Surrogate-model predictions

Compound & Space group & System & Method & Remark & Result \\
\hline
Ge & Fd-3m & migration of interstitial Hf, diamond-cubic, charge 0 & ML-estimated HSE06 & - & migration barrier 1.81 eV \\
m-ZrO2 & - & complex of As substituting for Zr and a Mg_Zr substitution & ML-estimated HSE06 & - & binding energy (positive if they attract) (between neutral defects) 2.4 eV \\
SnO & - & Si interstitial [-2], tetragonal & ML-estimated r2SCAN & - & migration barrier 0.98 eV \\
SiC & P63mc & Re substituting Si and migrating via a Si vacancy [-1], 4H & ML-r2SCAN & - & energy barrier for diffusion (excluding formation) 3.93 eV \\
polar orthorhombic HfO2 & - & Li at an interstitial site with a vacancy on the O sublattice as its nearest neighbour & ML-estimated HSE06 & shallow levels aren't counted & 0/-1 level, VBM-referenced 4.96 eV \\
zinc-blende GaSb & F-43m & Cu on Ga's site next to P on Ga's site & surrogate HSE06 & - & energy lowering upon pairing, Cu_Ga(-2) + P_Ga(+2) → Cu_Ga–P_Ga(0) 0.93 eV \\
hexagonal GeO2 & - & N at a site normally held by O next to Fe at a site normally held by Ge & estimated HSE06 & shallow levels aren't counted & 0/-1 level, VBM-referenced 3.29 eV \\
α-quartz SiO2 & P3221 & Ga substituting for Si with As occupying one O site as its nearest neighbour & surrogate HSE06 & - & association energy for As_O(0) + Ga_Si(-1) → As_O–Ga_Si(-1) 0.66 eV \\
diamond & - & nearest-neighbor pair of an extra, interstitial nitrogen atom and a Li_i interstitial & estimated HSE06 & - & reaction energy gain for Li_i(+1) + N_i(-1) → Li_i–N_i(0) 3.64 eV \\
wurtzite AlN & - & Zn_Al-Zr_Al complex & surrogate HSE06 & - & complex binding energy with E_F at the valence band's top 0.04 eV \\
2H-WSe2 & - & first-neighbour pair formed by substitutional Ca on the W site and one P atom in place of a host W atom & ML-estimated HSE06 & - & binding energy associated with Ca_W(0) + P_W(+1) → Ca_W–P_W(+1) 1.06 eV \\
bixbyite In2O3 & - & Co interstitial in the +1 charge state & estimated r2SCAN & - & activation energy for migration 0.91 eV \\
hexagonal GaN & - & nearest-neighbor pair of substitutional Ti on the Ga sublattice and a Ba atom occupying a Ga site & surrogate HSE06 & - & neutral binding energy 2.7 eV \\
α-Al2O3 & - & Be on Al's site next to Fe on Al's site & ML-HSE06 & - & binding energy (positive if they attract) (Be_Al(0) + Fe_Al(+1) → Be_Al–Fe_Al(+1)) 0.69 eV \\
cubic BAs & F-43m & S_As-Sc_B complex & ML-HSE06 & - & binding energy (positive if they attract) (S_As(-1) + Sc_B(0) → S_As–Sc_B(-1)) 0.97 eV \\
silicon & - & Pd_Si-Fe_i complex & surrogate HSE06 & - & binding energy (positive if they attract) (between neutral defects) 0.98 eV \\
zinc-blende GaAs & F-43m & Sn on Ga's site next to interstitial vanadium (V, which isn't a vacancy) & ML-HSE06 & - & pairing energy (isolated defects minus complex) for Fermi energy at mid-gap -0.24 eV \\
BN & F-43m & Se_N with a neighbouring V_N [0], zinc-blende & estimated r2SCAN & - & migration barrier 7.74 eV \\
wurtzite ZnO & - & nearest-neighbour pair of I occupying one O site and an interstitial Cu atom & estimated HSE06 & - & binding energy (positive if they attract) (between neutral defects) -0.29 eV \\
CaF2 & Fm-3m & Ta migration by the interstitial mechanism, fluorite-type, charge +2 & ML-estimated HSE06 & - & diffusion barrier 1.97 eV \\
zincblende SiGe & - & Sb-on-Si substitution adjacent to a vanadium-on-Ge substitution, compositionally ordered alloy & ML-HSE06 & - & pairing energy for (Sb$_{Si}$-vanadium$_{Ge}$)$^{+2}$ formed from Sb$_{Si}^{+1}$ + vanadium$_{Ge}^{+1}$ (> 0 is attractive) 0.05 eV \\
bulk 2H-WS2 & - & Ge on W's site next to Re on W's site & ML-predicted HSE06 & - & binding energy of the -1 complex 0.94 eV \\
zinc-blende ZnSe & - & nearest-neighbour pair of one Sb atom in place of a host Zn atom and the Sn_Zn substitutional defect & ML-HSE06 & shallow levels aren't counted & transition level above valence band (+1/0) 1.95 eV \\
HfZrO4 & Pc & substitutional Re on the Zr site and a single F atom replacing O on neighbouring sites, an ordered alloy & ML-estimated HSE06 & shallow levels aren't counted & transition level for +1/0 relative to the VBM 4.36 eV \\